Estimated by a model fitted to DFT

1. SrIn2O4(001) [Pnma]/SrTe(100) [Fm-3m]: ML-estimated r2SCAN+rVV10 work of separation W_sep 0.85 J/m²
2. TmTl(111) [Pm-3m]/V5Si3(101) [I4/mcm]: ML-estimated r2SCAN+rVV10 work of separation W_sep 2.85 J/m²